A fitted model's guesses for known or invented materials

Ba2Cd15Al2 [R-3m] was studied in ML-DFT (r2SCAN), where its longitudinal wave speed c_L equals 3.56 km s⁻¹.

CoPd3Al4 [P4/mmm] was studied in ML-DFT (r2SCAN), where its longitudinal wave speed c_L equals 5.97 km s⁻¹.

Bi2Fe3O8 [C2/m] was studied in ML-DFT (r2SCAN), where its longitudinal wave speed c_L equals 4.93 km s⁻¹.

BaYPt2Sn2 [P-3m1] was studied in ML-DFT (r2SCAN), where its longitudinal wave speed c_L equals 3.51 km s⁻¹.

Within ML-DFT (r2SCAN), Mg2ZrNiPt2Ga3 [Amm2] is found to have a longitudinal wave speed c_L of 4.61 km s⁻¹.

Within ML-DFT (r2SCAN), Zr3CrCu16Ni12Pd3 [P4/mmm] is found to have a longitudinal wave speed c_L of 5.37 km s⁻¹.

Within ML-DFT (r2SCAN), Ta2Co2AlSb [I-42d] is found to have a longitudinal wave speed c_L of 5.53 km s⁻¹.

Within ML-DFT (r2SCAN), Mg4Ir5Ge [P4/mmm] is found to have a longitudinal wave speed c_L of 4.78 km s⁻¹.